Machine-learning estimates, not calculations

* Ti2GaN(0001) [P63/mmc] on ZrS3(001) [P21/m]: ML-r2SCAN+rVV10 (remark: this method failed a lab check: work of separation) work of separation 4.01 J/m²
* Im-3m Na(111) on I41md TaP(101): ML-r2SCAN+rVV10 work of separation 1.73 J/m²
* Ni(100) [Fm-3m] on Rh(111) [Fm-3m]: ML-r2SCAN+rVV10 work of separation 4.64 J/m²
* Co2Si(001) [Pnma] on MoO2(100) [P42/mnm]: ML-r2SCAN+rVV10 work of separation 2.07 J/m²
* K(110)/NbC(001): ML-r2SCAN+rVV10 (remark: this method has passed no lab check, and failed one on pairs that react) work of separation 0.74 J/m²
* KO(110) [Cmce] on ZnSiN2(100) [Pna21]: ML-r2SCAN+rVV10 work of separation 2.06 J/m²
* Ni3Si(110) [Pm-3m] on Si(110) [Fd-3m]: ML-r2SCAN+rVV10 (remark: this method failed a lab check: work of separation) work of separation 4.41 J/m²
* P42/mnm MgF2(100) on P-3m1 SnS2(0001): ML-r2SCAN+rVV10 work of separation 0.21 J/m²
* NiB(010) [Cmcm] on LaMg(110) [Pm-3m]: ML-r2SCAN+rVV10 work of separation 2.65 J/m²
* P63/mcm Zr5Al3C(10-10) on Fm-3m LiH(100): ML-r2SCAN+rVV10 (remark: this method failed a lab check: work of separation) work of separation 0.95 J/m²
* R-3c TeO3(01-12) on Pm-3m K3AuO(110): ML-r2SCAN+rVV10 work of separation 1.7 J/m²
* BaS(100) [Fm-3m] on NaRhO2(10-14) [R-3m]: ML-r2SCAN+rVV10 work of separation 0.77 J/m²
* Ni2Si(001) [Pnma] on Ti5Te4(110) [I4/m]: ML-r2SCAN+rVV10 work of separation 1.67 J/m²
* Co2FeSi(110) [Fm-3m] on Cu2SnS3(010) [Cc]: ML-r2SCAN+rVV10 (remark: this method failed a lab check: work of separation) work of separation 2.5 J/m²
* AlTi4N3(0001) [P63/mmc] on CaMg2N2(0001) [P-3m1]: ML-r2SCAN+rVV10 (remark: this method failed a lab check: work of separation) work of separation 1.24 J/m²
* I-42m V3S(101) on P3221 SiO2(10-10): ML-r2SCAN+rVV10 (remark: this method failed a lab check: work of separation) work of separation 2.89 J/m²